{"compound": "Ge(001) contacted by PtSn2", "method": "ML-r2SCAN with HSE06 band edges", "remark": "this method failed a lab check", "p-type Schottky barrier [eV]": -0.03}
{"compound": "AlN(000-1) contacted by TiFe", "method": "ML-r2SCAN with HSE06 band edges", "remark": "this method failed a lab check", "p-type Schottky barrier [eV]": 3.44}
{"compound": "ZnO(10-10) contacted by LaZn5", "method": "ML-r2SCAN with HSE06 band edges", "remark": "this method failed a lab check", "p-type Schottky barrier [eV]": 2.80}
{"compound": "Si(001) contacted by OsO2, with Ga segregation", "method": "ML-r2SCAN with HSE06 band edges", "remark": "this method failed a lab check", "p-type Schottky barrier [eV]": 0.51}
{"compound": "Pd5B2 on Si(111), with segregated La", "method": "ML-r2SCAN with HSE06 band edges", "remark": "this method failed a lab check", "p-type Schottky barrier [eV]": 0.65}
{"compound": "GaN(000-1) contacted by Fe3Si", "method": "ML-r2SCAN with HSE06 band edges", "remark": "this method failed a lab check", "p-type Schottky barrier [eV]": 2.51}
{"compound": "AlP(110) contacted by Ti3Cu4", "method": "ML-r2SCAN with HSE06 band edges", "remark": "this method failed a lab check", "p-type Schottky barrier [eV]": 1.72}
{"compound": "SiGe(001) contacted by Ca5Au2", "method": "ML-r2SCAN with HSE06 band edges", "remark": "this method failed a lab check", "p-type Schottky barrier [eV]": 0.67}
{"compound": "AlGaN2(0001) contacted by ReO3", "method": "ML-r2SCAN with HSE06 band edges", "remark": "this method failed a lab check", "p-type Schottky barrier [eV]": 2.91}
{"compound": "PtBi on O-terminated diamond(001)", "method": "ML-r2SCAN with HSE06 band edges", "remark": "this method failed a lab check", "p-type Schottky barrier [eV]": 2.09}
{"compound": "Si(111) contacted by NbO", "method": "ML-r2SCAN with HSE06 band edges", "remark": "this method failed a lab check", "p-type Schottky barrier [eV]": 0.67}
{"compound": "4H-SiC(0001) contacted by Hf2Au", "method": "ML-r2SCAN with HSE06 band edges", "remark": "this method failed a lab check", "p-type Schottky barrier [eV]": 1.95}